Machine-learning estimates for known or invented materials (not first-principles results)

| crystal | space group | case | theory | E_vac − E_F [eV] |
|---|---|---|---|---|
| Ru3Ta | Pm-3m, #221 | (110) surface | ML-r2SCAN | 4.35 |